Calculated results with some random noise added

approximate HSE06 predicts that Be at a Si site paired with a Ge_Si substitution in 4H-SiC has a complex binding energy, Be_Si(0) + Ge_Si(0) → Be_Si–Ge_Si(0) of -0.13 eV.